Provenance: each value below was estimated by a machine-learned model emulating the named method, and none was calculated or measured. Some random noise has been added.

As for a pair made of a Sb dopant on an O site and a Cl interstitial in wurtzite BeO, the binding energy of the complex (neutral defects, isolated defects minus complex) with ML-predicted HSE comes out at 0.5 eV.
As for Ca occupying one Te site as a nearest neighbour of one Ti atom adsorbed on the sheet in ML MoTe2, the complex binding energy (sum of the two neutral formation energies minus that of the neutral pair) with ML-predicted HSE comes out at about 0.8 eV.
Question: For the S_Ge substitutional defect at the Ni2Ge/Ge (001) interface (remark: an idealized interface), what is the segregation energy (final minus initial energy as the dopant leaves the semiconductor interior for the best interface site) in ML-predicted r²SCAN? Answer: about -2.13 eV.
Going by ML-predicted r²SCAN, the interface segregation energy for a single Al atom replacing Si at the plane of contact between Li and SiGe (110) (remark: an idealized interface) should be -1.0 eV.
This section concerns the Ru (0001)/Si-terminated La2SiO5 (010) (X1 oxyorthosilicate structure) interface with C at 1/3 monolayer coverage (remark: this method failed a lab check: a work of adhesion's change between two substrates), whose relaxed film-substrate work of separation in ML-predicted r²SCAN+rVV10 is about 1.1 J/m².
Q: What is the ML-predicted HSE binding energy (positive if they attract) (between neutral defects) for a complex of the B interstitial and an Au atom occupying a Zr lattice site in monoclinic ZrO2 (P2_1/c, #14)? A: 4.8 eV.
Property: relaxed work of separation; system: Ru (0001) bonded to Ti-terminated PbTiO3 (100) (tetragonal perovskite structure) with Mn impurities at 1.3e15 cm⁻² in between (remark: not checked against measurements); ML-predicted r²SCAN value: 2.4 J/m².
Turning to a pair made of La substituting for B and Mo substituting for B in B1 N1 (F4̄3m, #216), the ML-predicted HSE pairing energy (neutral pair from neutral constituents, positive means attraction) amounts to 0.4 eV.
